compound  symmetry  functional  remark  result
Rb2(N3)I  P4/mbm  ML-DD-RSH-CAM with spin-orbit coupling  -  predicted bandgap 6.88 eV
amorphous ZrO₂ covered by crystalline Ni₃Al, interfacial oxygen 2 nm⁻²  -  ML-DFT (r2SCAN)  a learned potential made the glass  rigid work of separation 2.63 J/m^2